Surrogate-model predictions

{"formula": "I4/m Zr₅Te₄(110) deposited on P31c Si₃N₄(101̄0)", "xc": "ML-predicted r²SCAN+rVV10", "remark": "this method failed a lab check: work of separation", "work of separation [J/m²]": 1.74}
{"formula": "CuPd(110) on B-ended AlB2(0001) (aluminium diboride structure)", "xc": "ML-predicted r²SCAN+rVV10", "remark": "this method has passed no lab check, and failed one on pairs that react", "work of separation [J/m²]": 3.29}
{"formula": "Ir(001)–Mo₅Si₃(101) interface", "xc": "ML-predicted r²SCAN+rVV10", "remark": "this method has passed no lab check, and failed one on pairs that react", "work of separation [J/m²]": 5.45}
{"formula": "R3̄m KPrO₂(101̄4) deposited on Fm3̄m HfO₂(110)", "xc": "ML-predicted r²SCAN+rVV10", "work of separation [J/m²]": 1.59}